Neural-network predictions for possibly hypothetical materials:

Crystal & Method & Work per unit area to rigidly separate the interface [J m-2] \\
\hline
Pd (100)/monolayer ZrS2 junction & ML-r2SCAN+rVV10 & 1.8 \\